Surrogate-model predictions

| compound | system | method | remark | result |
|---|---|---|---|---|
| ferroelectric orthorhombic hafnium(IV) oxide | (Se$_{O}$–Ni$_{Hf}$) defect complex | ML-HSE06 hybrid DFT | shallow levels aren't counted | transition level (0/-2) below E$_c$ 3.6 eV |
| theta-aluminum(III) oxide | (C$_{i}$–Vac$_{Al}$) defect complex | surrogate HSE06 hybrid DFT | shallow levels aren't counted | triple acceptor level (-2/-3) below E$_c$ 1 eV |